ML-r²SCAN gives SnHI (P41212) (at 300 K) an isotopically pure lattice thermal conductivity of 0.7 W m-1 K-1.
ML-r²SCAN predicts that triclinic Ba3Ge2P2O11 (P-1) (for T = 300 K) has an isotopically pure lattice thermal conductivity of 1.1 W m-1 K-1.
ML-r2SCAN+rVV10 gives SrSe3 (P-421m) (at 300 K) an isotopically pure lattice thermal conductivity of 1.0 W m-1 K-1.
ML-r²SCAN gives tetragonal aluminum thallium gallium fluoride Al3Tl4GaF24 (I41) (for T = 300 K) an isotopically pure lattice thermal conductivity of 1.4 W m-1 K-1.
ML-r²SCAN gives RbZn(HTcO3)2Cl (P2/c) (at 300 K) an isotopically pure lattice thermal conductivity of 1.5 W m-1 K-1.
ML-r2SCAN+U predicts that InCrO3 (P1) (at 300 K) has an isotopically pure lattice thermal conductivity of 11 W m-1 K-1.
ML-r²SCAN predicts that rhombohedral silver yttrium telluride AgYTe2 (R3m) (temperature: 300) has an isotope-pure κph at T = 300 K, averaged over directions (BTE, r2SCAN) of 1.2 W m-1 K-1.
ML-r2SCAN+D4 gives hexagonal CuTb3SiS7 (P63) an isotope-pure κph at T = 300 K, averaged over directions (BTE, r2SCAN) of 2.4 W m-1 K-1.
ML-r2SCAN+rVV10 predicts that Mg2CdAsP3 (I41/acd) (at 300 K) has an isotopically pure lattice thermal conductivity of 3 W m-1 K-1.
ML-r²SCAN predicts that rhombohedral SnInAlMgP4 (R3m) (for T = 300 K) has an isotopically pure lattice thermal conductivity of 26 W m-1 K-1.
ML-r²SCAN predicts that Cu2FeGaS4 (I-4) (at 300 K) has an isotopically pure lattice thermal conductivity of 12 W m-1 K-1.
ML-r2SCAN+rVV10 gives trigonal CuZn2Al4DyS10 (P-3m1) (temperature: 300) an isotope-pure κph at T = 300 K, averaged over directions (BTE, r2SCAN) of 5 W m-1 K-1.